Rough figures, taken from calculations and perturbed at random

approximate HSE06 gives a Ge_Ga substitution paired with Mg replacing a Ga atom in beta-Ga2O3 a complex binding energy for total charge +1 of 0.53 eV.
approximate HSE06 predicts that Ag atom at an interstitial site with charge 0 in BN (P63/mmc) (hexagonal, unpaired electrons: 1) has a kinetic barrier to long-range diffusion (within the (0 0 1) plane) of 0.55 eV.
approximate HSE06 gives interstitial vanadium diffusion in tetragonal TiSrO3 (I4/mcm) (+5 charge state) an energy barrier for three-dimensional migration of 2.27 eV.
approximate HSE06 predicts that the Mg_Si substitutional defect paired with Mg occupying one Si site at nearest-neighbour distance in beta-Si3N4 (P63/m) (remark: Mg_Si–Mg_Si(-4) may not be converged) has a binding energy (positive if they attract) (Fermi level at the conduction band's bottom) of -2.55 eV.
approximate HSE06 predicts that Si substituting for C and the N-on-C substitution on neighbouring sites in diamond has a binding energy (Fermi level at the valence band's top) of 1.31 eV.
approximate r2SCAN gives the Se_P–V_P complex with charge 0 in zinc-blende InP a diffusion barrier (in all three dimensions) of 2.05 eV.
approximate HSE06 gives substitutional Na on the Ca sublattice beside Na on the Ca site in fluorite CaF2 a binding energy (positive if they attract) (Na_Ca(0) + Na_Ca(+1) → Na_Ca–Na_Ca(+1)) of 0.47 eV.
approximate HSE06 gives a nearest-neighbor pair of Hf at an Al site and a Be_Al substitution in wurtzite AlN (P63mc) (remark: at or just beyond a band edge in HSE06) a ε(-1/-2) above the valence band maximum of 5.83 eV.